Surrogate-model predictions

At the ML-r2SCAN+rVV10 level, SiO2(001) [I-42d] on LiCl(100) shows a separation work of 1 J m⁻².
According to ML-r2SCAN+rVV10, P6/mmm LaCu2(0001) on Pnma BiF3(010) (remark: this method failed a lab check: work of separation) has a separation work of 3.5 J m⁻².
According to ML-r2SCAN+rVV10, Fm-3m Ag(111) on P4/mmm TiAl(101) has a separation work of 2.8 J m⁻².
According to ML-r2SCAN+rVV10, ThSiO4(110) on CsAgO(100) has a separation work of 0.8 J m⁻².
According to ML-r2SCAN+rVV10, Cu(100) on InTaO4(010) (remark: this method failed a lab check: work of separation) has a separation work of 1.4 J m⁻².
At the ML-r2SCAN+rVV10 level, TaIr3(100) on Na(110) shows a separation work of 1.7 J m⁻².
At the ML-r2SCAN+rVV10 level, TiTc(110) on CaF2(110) (remark: this method failed a lab check: work of separation) shows a separation work of 0.6 J m⁻².
At the ML-r2SCAN+rVV10 level, Fm-3m Al(100) on Cmc21 Sr2Nb2O7(010) (remark: this method failed a lab check: work of separation) shows a separation work of 0.8 J m⁻².
According to ML-r2SCAN+rVV10, KNdTe2(10-14) on Ca4Bi2O(001) has a separation work of 0.8 J m⁻².
At the ML-r2SCAN+rVV10 level, Na3AgO2(001) on Ca4Bi2O(001) shows a separation work of 0.5 J m⁻².
At the ML-r2SCAN+rVV10 level, TaRu(101) on ZnSnSb2(110) (remark: this method failed a lab check: work of separation) shows a separation work of 2.3 J m⁻².
At the ML-r2SCAN+rVV10 level, MoC(10-10) on RbDyS2(0001) (remark: this method failed a lab check: work of separation) shows a separation work of 0.4 J m⁻².